Estimates, from a fitted model

# ML-estimated average volume per atom [Å³]; ML-estimated ΔH_f [eV per atom]; ML-estimated Young's modulus E [GPa]; ML-estimated fusion temperature [K]; ML-estimated Debye characteristic temperature [K]
Zn<sub>2</sub>CdSb<sub>2</sub> | 24, -0.10, 46.5, 840, 188
Mg3Ga2Si3O12 | 9.7, -3.0, 216, 1900, 696
Mg<sub>3</sub>Ni<sub>2</sub> | 16.6, -0.13, 95, 1000, 395
Y<sub>3</sub>Zn<sub>2</sub>Ru<sub>2</sub>O<sub>13</sub> | 11.9, -2.3, 141, 1500, 429
Ag<sub>2</sub>Zn<sub>3</sub>Se<sub>4</sub> | 23, -0.57, 56, 1300, 216
Gd<sub>15</sub>Al<sub>8</sub>N<sub>25</sub> | 13.6, -1.7, 203, 2100, 437
Sc<sub>0.87</sub>Y<sub>0.13</sub>PO<sub>4</sub> | 11.2, -3.3, 183, 1800, 661
ZrBe<sub>2</sub>F<sub>2</sub> | 11.5, -2.1, 162, 1400, 533
DyGa<sub>2</sub>Ag<sub>3</sub>O<sub>6</sub> | 13.7, -1.8, 108, 1600, 319
P-1 Sc16Cd2Bi3C3N2O14 | 14.5, -2.6, 149, 1800, 406
Co<sub>3</sub>Fe<sub>4</sub>Si<sub>3</sub>SeO<sub>12</sub> | 11.9, -2.0, 125, 1600, 461
VSiO4 | 10.4, -2.8, 223, 1700, 676
K<sub>2</sub>NiSe<sub>2</sub> | 28, -0.9, 29.9, 1100, 191
V<sub>3</sub>Zr<sub>2</sub>In<sub>3</sub>N<sub>2</sub> | 15.5, -0.78, 188, 1700, 353
Hf3LiGdS6Se2 | 22, -1.8, 78, 1600, 250
Rb<sub>2</sub>NbBr<sub>6</sub> (No. 225) | 33, -1.6, 15.0, 890, 120
NiH<sub>12</sub>Br<sub>2</sub>O<sub>12</sub> | 10.0, -0.62, 34.8, 490, 343
Cs<sub>2</sub>Sn<sub>2</sub>S<sub>3</sub>O<sub>12</sub> | 16.7, -1.8, 42.1, 1100, 259
InAgTeSe | 30, -0.37, 37.4, 1100, 160
Sm2PtSe5Cl2O13 | 16.8, -1.6, 47.8, 950, 243
K<sub>2</sub>YbCl<sub>4</sub> (No. 139) | 31, -2.4, 28.8, 990, 207
Cs4SnSb6 | 44, -0.45, 20.6, 840, 125
CaGdSO | 18.2, -2.9, 128, 2200, 346
Sr<sub>0.9</sub>Ba<sub>0.1</sub>O | 17.5, -3.0, 134, 2400, 400